ML-r2SCAN predicts that Y2DyLi2In3 [Amm2] has a unscreened plasma energy of free electrons of 3.1 eV.

ML-r2SCAN predicts that TiCoZnGa [P-62m] has a unscreened plasma energy of free electrons of 1.5 eV.